{"compound": "GeSSc2", "space_group": "R-3m", "method": "ML-r²SCAN", "longitudinal sound velocity vL [km s⁻¹]": 6.15}
{"compound": "Au3Cd3Sc5Zn4", "space_group": "Cmcm", "method": "ML-r²SCAN", "longitudinal sound velocity vL [km s⁻¹]": 4.07}
{"compound": "CuPtScSn", "space_group": "F-43m", "method": "ML-r²SCAN", "longitudinal sound velocity vL [km s⁻¹]": 4.08}
{"compound": "Pt12Ti3V", "space_group": "P4/mmm", "method": "ML-r²SCAN", "longitudinal sound velocity vL [km s⁻¹]": 4.82}
{"compound": "TaTi2Al5", "space_group": "I4/mmm", "method": "ML-r²SCAN", "longitudinal sound velocity vL [km s⁻¹]": 6.64}
{"compound": "Ag12Cu8GaZn4", "space_group": "P4/mmm", "method": "ML-r²SCAN", "longitudinal sound velocity vL [km s⁻¹]": 4.06}
{"compound": "Au4Ga3InSr2", "space_group": "P-4m2", "method": "ML-r²SCAN", "longitudinal sound velocity vL [km s⁻¹]": 3.33}
{"compound": "Cs2HfTe4Zn", "space_group": "C2/c", "method": "ML-r²SCAN+rVV10", "longitudinal sound velocity vL [km s⁻¹]": 2.13}